Neither calculated nor measured, every value below is a machine-learned model's estimate of what the named method would find. Some random noise has been added.

Density functional theory with ML-r2SCAN puts the dopant segregation energy (best interface site relative to the semiconductor interior, negative if the interface is preferred) for the aluminum interstitial at the buried interface of Zr-covered Ge(001) (remark: an idealized interface) at -2.6 eV.
Entry for the Hf_i defect attached to the dopant-decorated vacancy Zn2V in silicon (remark: all defects neutral): ML-HSE06 incremental interstitial binding energy = 2.82 eV.
Method: ML-r2SCAN; property: work of separation (relaxed separated slabs minus the joined interface, per unit area, with the impurity on its preferred side); structure: Sn(100) bonded to NbC(001) (rock salt structure) with 8.2e14 oxygen atoms per square centimetre in between (remark: not checked against measurements); value: 0.6 J m⁻².
We consider substitutional antimony on the Ge site at the plane of contact between Zr and Ge(001) (remark: an idealized interface), for which the ML-r2SCAN minimum segregation energy (interface minus semiconductor interior, at the most favourable site) is -1.35 eV.
ML-HSE06 predicts the pair binding strength (energy by which the neutral pair lies below its separate neutral constituents) for substitutional tin on the Mo site and one hafnium atom adsorbed on the sheet in adjacent positions in the monolayer MoS₂ lattice to be 5.5 eV.
